Estimates from a network trained on simulations for possibly hypothetical materials.

## Ca6Cd2NH in Fm-3m, No. 225
ML-HSE06 results
estimated band-gap energy (incl. SOC): 0.0 eV

## Y2Co2Cu in Immm, No. 71
ML-PBEsol results
net spin moment: 0.00 Bohr magnetons per atom

## Ru2As2Se in C2/m, No. 12
ML-r²SCAN+rVV10 results
absolute value of the spin polarization at E_F: 1 %

## Ca3Zn2 in P4132, No. 213
ML-r²SCAN results
reflectance (λ = 633 nm): 75 %

## KVO3 in R32, No. 155
ML-r²SCAN+U results
μ_0M: 0.00 T

## NaCa2YTe4 in P321, No. 150
ML-r²SCAN+rVV10 results
⟨ω_ph⟩: 119 1/cm

## TaMn2Pt9 in P4/mmm, No. 123
ML-r²SCAN results
largest site-resolved magnetic moment: 4 μB

## BaVF7 in P21/m, No. 11
ML-r²SCAN results
⟨ω_ph⟩: 296 1/cm